Q: What does ML-r2SCAN give for TeScGa2 in P4/mmm, #123?
A: The shear modulus is 26 GPa.

Task: estimate the ML-r2SCAN result for LiBrF2 in P1, #1.
Answer: hole mass 3.0 m_e